Within ML-r²SCAN+rVV10, the orthorhombic Sr4GaSi2PS12(100) surface (space group I222) is found to have an E_surf of 0.49 J/m^2.

Within ML-r²SCAN+rVV10 with HSE06 band edges, Bi(0001) on Sr-ended SrHfO3(101) (orthorhombic perovskite structure) is found to have an n-SBH of 3.53 eV.